Surrogate-model predictions for known or invented materials (not first-principles results).

1. orthorhombic AgGaSSe (#24): ML-r2SCAN+rVV10 specific isochoric heat capacity cv at T = 298 K 0.32 J/g·K
2. tetragonal LaRhAs (#109): ML-r2SCAN specific isochoric heat capacity cv at T = 298 K 0.23 J/g·K
3. monoclinic La2ScRhO6 (#14): ML-r2SCAN specific isochoric heat capacity cv at T = 298 K 0.38 J/g·K
4. monoclinic Gd2Y4Mg2VN9 (#14): ML-r2SCAN specific isochoric heat capacity cv at T = 298 K 0.40 J/g·K
5. MnB (Cmcm): ML-r2SCAN specific isochoric heat capacity cv at T = 298 K 0.53 J/g·K
6. ZrV4SnBr2O12 (P1): ML-r2SCAN+U specific isochoric heat capacity cv at T = 298 K 0.50 J/g·K
7. triclinic PO(S2O7)(SO4) (#2): ML-r2SCAN+rVV10 specific isochoric heat capacity cv at T = 298 K 0.76 J/g·K
8. monoclinic KBa4BH6N6 (#14): ML-r2SCAN specific isochoric heat capacity cv at T = 298 K 0.45 J/g·K
9. tetragonal NbON (#109): ML-r2SCAN specific isochoric heat capacity cv at T = 298 K 0.45 J/g·K
10. monoclinic AlCrO2(OH)2 (#6): ML-r2SCAN+U specific isochoric heat capacity cv at T = 298 K 0.75 J/g·K
11. tetragonal Al2SnSe (#122): ML-r2SCAN+rVV10 specific isochoric heat capacity cv at T = 298 K 0.36 J/g·K
12. SrCaSe2 (P4/mmm): ML-r2SCAN+rVV10 specific isochoric heat capacity cv at T = 298 K 0.34 J/g·K
13. orthorhombic Al5As3S3 (#25): ML-r2SCAN specific isochoric heat capacity cv at T = 298 K 0.51 J/g·K
14. hexagonal Pt5Sb3 (#193): ML-r2SCAN+rVV10 specific isochoric heat capacity cv at T = 298 K 0.15 J/g·K
15. triclinic Ca2ZrNb2Se9O6 (#2): ML-r2SCAN specific isochoric heat capacity cv at T = 298 K 0.37 J/g·K
16. monoclinic Sc2S3 (#11): ML-r2SCAN specific isochoric heat capacity cv at T = 298 K 0.60 J/g·K
17. orthorhombic Y2Ir (#62): ML-r2SCAN specific isochoric heat capacity cv at T = 298 K 0.20 J/g·K
18. rhombohedral CuInGa4S8 (#160): ML-r2SCAN specific isochoric heat capacity cv at T = 298 K 0.44 J/g·K
19. rhombohedral ZnNiCo3O8 (#166): ML-r2SCAN+U specific isochoric heat capacity cv at T = 298 K 0.54 J/g·K
20. orthorhombic MgScON (#29): ML-r2SCAN specific isochoric heat capacity cv at T = 298 K 0.75 J/g·K
21. orthorhombic Ni5Mn2O8 (#71): ML-r2SCAN+U specific isochoric heat capacity cv at T = 298 K 0.54 J/g·K
22. monoclinic SrMnN3 (#12): ML-r2SCAN specific isochoric heat capacity cv at T = 298 K 0.52 J/g·K
23. TlP5 (Pmc21): ML-r2SCAN specific isochoric heat capacity cv at T = 298 K 0.36 J/g·K
24. tetragonal Na4OF2 (#139): ML-r2SCAN specific isochoric heat capacity cv at T = 298 K 1.1 J/g·K